Estimated by a model fitted to DFT

## α-Al2O3, single W atom replacing Al with As occupying one O site as its nearest neighbour
ML-HSE06 results
remark: shallow levels aren't counted
+4/+3 thermodynamic level (from VBM): 1.15 eV

## InGaZnO4 (space group P2/m), Ba on Ga's site next to Nb on In's site, an ordered alloy
ML-HSE06 results
remark: shallow levels aren't counted
ε(+2/+1) − E_V: 0.65 eV

## wurtzite GaN, interstitial Fe beside a Sc atom occupying a Ga site
estimated HSE06 results
remark: shallow levels aren't counted
transition level above valence band (+3/+2): 0.15 eV

## zinc-blende InP, 1NN complex of one H atom in an interstitial position with a single C interstitial
surrogate HSE06 results
remark: shallow levels aren't counted
transition level above valence band (+1/0): 0.85 eV